Approximate values from a learned model.

ML-r2SCAN run on CdIn3Mg2PtY2 (I4mm) finished: interband contribution to ε2 at 3 eV = 13.3
ML-r2SCAN run on Ir3Ni3Y2 (Pmmm) finished: interband contribution to ε2 at 3 eV = 15.3
ML-r2SCAN run on Ag6CuMg5 (Immm) finished: interband contribution to ε2 at 3 eV = 5.98
ML-r2SCAN run on CuNiZr (Imma) finished: interband contribution to ε2 at 3 eV = 14.7
ML-r2SCAN+rVV10 run on Al2Bi4GeNb5Sr2 (Amm2) finished: interband contribution to ε2 at 3 eV = 15.5
ML-r2SCAN run on GaIrMg3NiY3 (P-6) finished: interband contribution to ε2 at 3 eV = 10.6
ML-r2SCAN run on AuSn3P2 (C222) finished: interband contribution to ε2 at 3 eV = 17.9
ML-r2SCAN run on N2V3 (R-3c) finished: interband contribution to ε2 at 3 eV = 15.9
ML-r2SCAN run on AlCa2In2 (C2/m) finished: interband contribution to ε2 at 3 eV = 12.5
ML-r2SCAN run on AgAl4Pt6Rh (C2/m) finished: interband contribution to ε2 at 3 eV = 12.1
ML-r2SCAN run on Zn8Cu7Mo48Pd (P3) finished: interband contribution to ε2 at 3 eV = 25.1
ML-r2SCAN run on AuAl2Te (Cm) finished: interband contribution to ε2 at 3 eV = 14.2
ML-r2SCAN+rVV10 run on Mg2PtTe6 (P-31m) finished: interband contribution to ε2 at 3 eV = 9.5
ML-r2SCAN run on Au3Mo2Cu (P4/mmm) finished: interband contribution to ε2 at 3 eV = 16.3
ML-r2SCAN run on MgYZn4 (F-43m) finished: interband contribution to ε2 at 3 eV = 11.6
ML-r2SCAN run on Ca3F2InPt3 (Amm2) finished: interband contribution to ε2 at 3 eV = 7.69
ML-r2SCAN run on Ge2NbPd2 (I4/mmm) finished: interband contribution to ε2 at 3 eV = 14.0
ML-r2SCAN run on PtAg2 (Fm-3m) finished: interband contribution to ε2 at 3 eV = 8.5
ML-r2SCAN run on Mg14NP (Fm-3m) finished: interband contribution to ε2 at 3 eV = 6.14
ML-r2SCAN run on CoIn5Ta (P4/mmm) finished: interband contribution to ε2 at 3 eV = 19.3
ML-r2SCAN run on Hf4N8NbSc3 (R-3m) finished: interband contribution to ε2 at 3 eV = 1.75
ML-r2SCAN run on CaCrMgPd11Sb2Sn2 (P-3m1) finished: interband contribution to ε2 at 3 eV = 10.2
ML-r2SCAN+rVV10 run on SrCaBi (P4/nmm) finished: interband contribution to ε2 at 3 eV = 12.1
ML-r2SCAN+U run on O8W3 (Cmmm) finished: interband contribution to ε2 at 3 eV = 0.748
ML-r2SCAN run on C2CuTi4Zn (P-6m2) finished: interband contribution to ε2 at 3 eV = 15.3
ML-r2SCAN run on AsPt3 (P63/mmc) finished: interband contribution to ε2 at 3 eV = 17.4
ML-r2SCAN+rVV10 run on MgPb3Ru2Te8 (P-6m2) finished: interband contribution to ε2 at 3 eV = 15.9
ML-r2SCAN run on AlAu4Ga3Mg2 (P-4m2) finished: interband contribution to ε2 at 3 eV = 10.4
ML-r2SCAN run on BaAg2BSe4 (I-42m) finished: interband contribution to ε2 at 3 eV = 1.81
ML-r2SCAN run on Al2PtSrZn (P4/nmm) finished: interband contribution to ε2 at 3 eV = 6.08
ML-r2SCAN run on Pt4Re3Zn (Immm) finished: interband contribution to ε2 at 3 eV = 23.0
ML-r2SCAN run on Mg3Zn5Ga2Cu7 (P-42m) finished: interband contribution to ε2 at 3 eV = 9.6